Neural-network predictions for materials that may not exist.

With ML-DFT (r2SCAN), we obtain for Ba2HgF6 (P-3m1) a hole effective mass of 4.7 m_e. With ML-DFT (r2SCAN), we obtain for orthorhombic IrAlAs₂(150) surface (Cmcm, orthorhombic) an electron work function of 4.77 eV. With ML-DFT (r2SCAN), we obtain for La₃Sn₇ on AlGaN₂ (0001̄) an energy per unit interface area of 1.18 J m-2. With ML-DFT (r2SCAN), we obtain for LaSe on 6H-SiC (0001̄) an energy per unit interface area of 2.04 J m-2. Calculations on trigonal Cu₇Cs (P3̄m1, trigonal) with ML-r2SCAN+rVV10 yield an E_f of 0.16 eV per atom. With ML-r2SCAN+rVV10, we obtain for tetragonal SiSe₂(112) surface (I4̄2d, tetragonal) a VBM depth below vacuum of 6.13 eV. Calculations on Bi12MnTa3O28 (P1) with ML-DFT (r2SCAN) yield a static k value of 54.3. Calculations on rhombohedral SnK₂Se₂(011̄5) surface (R3̄m, rhombohedral) with ML-r2SCAN+rVV10 yield a surface energy per unit area of 0.25 J m-2. With ML-DFT (r2SCAN), we obtain for Ru₃Zr in contact with amorphous SiO₂ (remark: a learned potential made the glass) a rigid work of separation of 1.69 J m-2. With ML-hybrid DFT (HSE06), we obtain for tetragonal Mg₂TmY₇Te₁₄ (I4/m, tetragonal) (remark: 4f levels left out) an estimated band gap of 1.43 eV. Calculations on In0.4375Ga0.5625As/In0.4375Ga0.5625As0.5P0.5 on GaAs(001) with ML-HSE06 with spin–orbit coupling (remark: this method failed a lab check) yield a conduction-band offset (In₀.₄₃₇₅Ga₀.₅₆₂₅As₀.₅P₀.₅ minus In₀.₄₃₇₅Ga₀.₅₆₂₅As) of 0.27 eV. Calculations on hexagonal Y₃N₂Te(202̄3) surface (P6₃/mmc, hexagonal) with ML-r2SCAN+rVV10 yield an electron work function of 3.01 eV. With ML-r2SCAN+rVV10 with HSE06 band edges, we obtain for orthorhombic Pb₂OClF (010) covered by hexagonal Ta₄AlC₃ (0001) (remark: this method failed a lab check) a φ_Bn of 0.92 eV. Calculations on trigonal BiTa₂La₄PSe₅ (P3̄m1, trigonal) with ML-r2SCAN+rVV10 yield an elastic shear modulus of 34.3 GPa. With ML-hybrid DFT (HSE06), we obtain for a-S₅₉Ga₃₀Sn₁₁ (remark: a learned potential made the glass) an estimated gap without tail states of 2.67 eV. With ML-DFT (r2SCAN), we obtain for IrY on amorphous ZrO2 (remark: a learned potential made the glass; this method failed a lab check) an EWF of 3.62 eV. Calculations on a substitutional Fe impurity at the Ca site in orthorhombic Ca₂SrO₃ (Immm, orthorhombic) with ML-hybrid DFT (HSE06) (remark: further charges may be stable) yield an ε(0/+) − E_v of 2.27 eV. With ML-r2SCAN+rVV10, we obtain for a-C₆₁B₃₉ (density 2.144 g/cm³) (remark: a learned potential made the glass) a Young modulus of 243 GPa. With ML-r2SCAN+rVV10, we obtain for rhombohedral ZrSe₂O₆(011̄5) surface (R3̄, rhombohedral) a VBM depth below vacuum of 6.65 eV. Calculations on NbRh on Cd₂SeTe (110) with ML-r2SCAN with HSE06 band edges (remark: this method failed a lab check) yield a φ_Bn of -0.22 eV. Calculations on Nb₃Ga on AlP (001) with ML-DFT (r2SCAN) yield an energy per unit interface area of 0.55 J m-2. With ML-DFT (r2SCAN), we obtain for orthorhombic CuPtTa₂ (Pmm2, orthorhombic) an estimated band gap of 0.00 eV. Calculations on EuRe2CP (Cmcm) with ML-DFT (r2SCAN) yield a K_0 of 175 GPa. Calculations on a dilute Rh solute in Ti (Im-3m) with ML-DFT (r2SCAN) yield an E_sol relative to the pure solute element of -1.66 eV.